# A fitted model's guesses for possibly hypothetical materials (not calculations)

ML-HSE run on indium(II) oxide (InO) (No. 139), (101)-oriented surface, from the bulk band edges finished: ionization potential = 5.39 eV
ML-r²SCAN run on Zn3MgSi2O8(100) slab (No. 14), from the bulk band edges finished: ionization potential = 7.51 eV